Estimates for ideal, clean interfaces

Pnma PtGe(101) on Pbcn W2C(101) | surrogate r²SCAN+rVV10 | interfacial work of separation: 3.7 J m⁻²